{"compound": "ML PtS2/IrTe2", "method": "ML-r2SCAN+rVV10", "work of separation without relaxation [J/m2]": 0.33}
{"compound": "monoclinic MgLa8N5", "space_group": "C2/m", "method": "ML-r2SCAN", "bulk modulus [GPa]": 58}
{"compound": "orthorhombic Co2YLaO6", "space_group": "Pmc21", "method": "ML-r2SCAN+U, with HSE06's ε∞", "low-frequency dielectric constant": 17.4}
{"compound": "monolayer GaTe on CoSi2(111)", "method": "ML-r2SCAN+rVV10", "work of separation without relaxation [J/m2]": 0.33}